Surrogate-model predictions

* film of hexagonal Na₃P(101̄0) on cubic C(111): ML-estimated r²SCAN+rVV10 W_sep 1.07 J/m²
* TiAl(101)–Ta-terminated ε-Fe2N-type Ta₂N(101̄1) interface: ML-estimated r²SCAN+rVV10 (remark: this method has passed no lab check, and failed one on pairs that react) W_sep 4.15 J/m²
* Pm-3n Nb3Sn(111) on Pmn21 Ag3AsS4(010): ML-estimated r²SCAN+rVV10 (remark: this method failed a lab check: work of separation) W_sep 3.19 J/m²
* film of half-Heusler TmNiSb(110) on orthorhombic ZnCl₂(010): ML-estimated r²SCAN+rVV10 W_sep 1.35 J/m²
* film of hexagonal NbB₂(101̄1) on hexagonal Ta₅N₆(0001): ML-estimated r²SCAN+rVV10 W_sep 2.82 J/m²
* film of cubic Fe(110) on tetragonal Fe₂B(101): ML-estimated r²SCAN+rVV10 W_sep 4.37 J/m²
* film of rhombohedral MgCO₃(101̄4) on trigonal MgCl₂(0001): ML-estimated r²SCAN+rVV10 W_sep 0.19 J/m²
* film of orthorhombic Nb₂B₃(010) on orthorhombic YSi(111): ML-estimated r²SCAN+rVV10 W_sep 3.11 J/m²
* R-3m Sr2NI(0001) on Cmcm La3TaO7(110): ML-estimated r²SCAN+rVV10 W_sep 0.55 J/m²
* film of Co2Si-type Ni₂Ge(100) on tetragonal Zr₅Te₄(100): ML-estimated r²SCAN+rVV10 W_sep 1.16 J/m²
* film of cubic TiIr₃(100) on FeB-type TiB(001): ML-estimated r²SCAN+rVV10 W_sep 5.62 J/m²
* film of δ-TaNi₃(100) on tetragonal MoO₂(101): ML-estimated r²SCAN+rVV10 W_sep 3.03 J/m²